These calculated values have been blurred a little, so none is exact.

Approximate DFT (r2SCAN) puts the migration energy (E_m) for three-dimensional transport for interstitial vanadium diffusion in zinc-blende gallium phosphide (net charge 0, unpaired electrons: 5) at 0.7 eV.
The approximate hybrid DFT (HSE06) migration energy (E_m) for three-dimensional transport for interstitial He diffusion in rhombohedral lithium tantalate (net charge 0) is about 1.05 eV.
Modelling interstitial F diffusion in fcc nickel with approximate DFT (r2SCAN), one finds that the migration energy (E_m) for three-dimensional transport is about 0.9 eV.
In this work, the migration energy along [0 0 1] for interstitial Mo diffusion in orthorhombic disilicon dinitride oxide (doubly positive, unpaired electrons: 4) at the approximate hybrid DFT (HSE06) level is 0.70 eV.
Going by approximate DFT (r2SCAN), the migration energy (E_m) for three-dimensional transport for interstitial Ni diffusion in diamond-cubic carbon (net charge 0) should be 0.61 eV.
Entry for interstitial O diffusion in fcc silver: approximate DFT (r2SCAN) migration energy (E_m) for three-dimensional transport = 0.16 eV.
Modelling interstitial B diffusion in bcc molybdenum with approximate DFT (r2SCAN), one finds that the migration energy (E_m) for three-dimensional transport is about 1.40 eV.
The migration energy in the (0 0 1) plane for diffusion of the B_C-V_C complex in 4H-silicon carbide (singly negative), according to approximate DFT (r2SCAN), is about 4.3 eV.
For the migration energy in the (0 0 1) plane of interstitial C diffusion in rhombohedral yttrium oxyfluoride (net charge +4) (remark: In r2SCAN a form with the displaced host atom further from the guest, or the host further rearranged, lies up to 0.2 eV below the lowest compact form; In r2SCAN the search met a form with two or more host atoms on other elements' sites, 1.8 eV under the path's top), approximate DFT (r2SCAN) yields about 0.99 eV.
